Crystal, Space group, Case, Method, Remark, Midgap formation energy [eV]
HgCdTe2, P-4m2, "La on Hg's site, in the growth that favours it most", ML-r²SCAN+rVV10 with HSE06 band edges, further charges may be stable, 1.25
monoclinic LaNbO₄, C2/c, "fluorine on the oxygen site, defect formation energy minimized over growth conditions", ML-r²SCAN with HSE06 band edges, further charges may be stable, -0.45
AlNdO₃ perovskite, R-3c, "missing neodymium atom, defect formation energy minimized over growth conditions", ML-r²SCAN with HSE06 band edges, further charges may be stable, 0.23
SrSiO3, C2/c, "Ga on O's site, in the growth that favours it most", ML-r²SCAN with HSE06 band edges, further charges may be stable, 3.17